Surrogate-model predictions

formula  system  method  remark  result
baddeleyite (ZrO2)  calcium substituting for zirconium next to the zirconium vacancy  surrogate HSE06  shallow levels aren't counted  ε(-4/-6) above the valence band maximum 2.67 eV
m-HfO2  Al on Hf's site next to Sr on Hf's site  ML-predicted HSE06  shallow levels aren't counted  transition level for -1/-3 relative to the VBM 1.98 eV